Surrogate-model predictions

| compound | functional | remark | ideal work of separation (W<sub>sep</sub>) [J m⁻²] |
|---|---|---|---|
| Pb(111) coating on HfC(001) | estimated r2SCAN+rVV10 | this method has passed no lab check, and failed one on pairs that react | 1.42 |
| Pd(001) coating on TaN-terminated Ta<sub>2</sub>N(10−11) | estimated r2SCAN+rVV10 | this method has passed no lab check, and failed one on pairs that react | 3.76 |